Surrogate-model predictions for possibly hypothetical materials (not calculations).

Q: What does ML-r2SCAN+rVV10 give for monoclinic Ga2Hg2MgP4 [C2/m]?
A: The hole density of states mass is 1.32 m_e.

Task: estimate the ML-r²SCAN result for tetragonal aluminium oxyfluoride (AlOF) [I4/m].
Answer: hole density of states mass 7.9 m_e

Task: estimate the ML-r²SCAN result for monoclinic KO7P2Yb [P21/c].
Answer: hole density of states mass 12.0 m_e

Q: What does ML-r2SCAN+rVV10 give for orthorhombic BiS4Sr2 [Pnma]?
A: The hole density of states mass is 5.7 m_e.